Estimated by a model fitted to DFT

Calculations on Bi on C's site next to H on C's site in C (Fd-3m) with ML-predicted HSE (remark: shallow levels aren't counted) yield a donor level (0/+) above Ev of 0.2 eV. Calculations on the vacancy-Be pair (V_{Hf}–Be_{i}) in polar orthorhombic hafnium dioxide (No. 29) with ML-HSE (remark: shallow levels aren't counted) yield a donor level (0/+) above Ev of 1.26 eV. Calculations on Be on Si's site next to Ge on C's site in 4H-SiC (P63mc) with estimated HSE (remark: shallow levels aren't counted) yield a donor level (0/+) above Ev of 0.44 eV. With ML-estimated HSE, we obtain for the F-Na pair (F_{O}–Na_{Al}) in θ-aluminium oxide (remark: shallow levels aren't counted) an acceptor level (−/0) above Ev of 1.06 eV. Calculations on the Be-Si pair (Be_{Hf}–Si_{Zr}) in monoclinic HZO (No. 7) (chemically ordered alloy) with surrogate HSE (remark: shallow levels aren't counted) yield a transition level (4−/2−) above Ev of 5.34 eV. Calculations on Ba on Ga's site next to interstitial Cl in beta-Ga2O3 (C2/m) with ML-HSE (remark: shallow levels aren't counted) yield a double donor level (+/2+) above Ev of 0.65 eV. With estimated HSE, we obtain for the As-K pair (As_{N}–K_{B}) in cubic boron nitride (remark: shallow levels aren't counted) a double donor level (+/2+) above Ev of 1.1 eV. Calculations on the Te-Cu pair (Te_{O}–Cu_{i}) in m-zirconium oxide with surrogate HSE (remark: shallow levels aren't counted) yield a transition level (4+/6+) above Ev of 0.79 eV. Calculations on Cl on N's site next to Sn on Al's site in wurtzite AlN (P63mc) with ML-estimated HSE (remark: shallow levels aren't counted) yield a transition level (+/3+) above Ev of 2.77 eV. Calculations on the F-N pair (F_{N}–N_{i}) in alpha-gallium(III) nitride with surrogate HSE (remark: shallow levels aren't counted) yield a double donor level (+/2+) above Ev of 0.32 eV. Calculations on Fe on La's site next to P on O's site in hexagonal La2O3 (P-3m1) with ML-HSE (remark: shallow levels aren't counted) yield a triple acceptor level (3−/2−) above Ev of 4.94 eV. With surrogate HSE, we obtain for the Ca-vacancy pair (Ca_{Si}–V_{Si}) in alpha-quartz silicon dioxide (remark: shallow levels aren't counted) an acceptor level (−/0) above Ev of 2.95 eV.